Machine-learning estimates (not first-principles results).

Formula	Functional	Unrelaxed work of separation W_sep [J/m^2]
Ru(0001)/GaTe monolayer contact	ML-r2SCAN+rVV10	1.37